Learned estimates of DFT results for known or invented materials.

ML-r2SCAN run on tetragonal Sc₃In₆NiIr₂ (space group I4/mmm) finished: elastic stiffness constant C11 = 157 GPa